Surrogate-model predictions

| formula | method | work of separation [J/m²] |
|---|---|---|
| P63/mmc YSF(10-10) on P4/nmm PrOI(001) | ML-r2SCAN+rVV10 | 0.2 |